Machine-learning estimates, not calculations

crystal, space group, case, method, result
monoclinic HfO2, P21/c, Se on O's site next to interstitial Li, estimated HSE, binding energy (positive if they attract) (Se_O(+2) + Li_i(+1) → Se_O–Li_i(+3)) -0.17 eV
corundum (Al2O3), -, defect pair of a lutetium-on-aluminum substitution and a vacancy on the aluminum sublattice, estimated HSE, binding energy (positive if they attract) (Lu_Al(0) + v_Al(-1) → Lu_Al–v_Al(-1)) 0.97 eV
4H-SiC, -, defect pair of an antimony-on-silicon substitution and nitrogen at an interstitial site, surrogate HSE, binding energy (positive if they attract) (Sb_Si(+1) + N_i(0) → Sb_Si–N_i(+1)) -0.25 eV
HfZrO4, Pc, "C on Hf's site next to Si on Hf's site, an ordered alloy", surrogate HSE, binding energy (positive if they attract) (C_Hf(-4) + Si_Hf(-2) → C_Hf–Si_Hf(-6)) 0.15 eV
Si, -, defect pair of a lattice vacancy and iron at an interstitial site, surrogate HSE, binding energy (positive if they attract) (v_Si(0) + Fe_i(+1) → v_Si–Fe_i(+1)) 1.51 eV